Au<sub>2</sub>B<sub>2</sub>TeSe<sub>3</sub> in P2<sub>1</sub> was studied in ML-hybrid DFT (HSE06), where its electronic permittivity equals 8.8.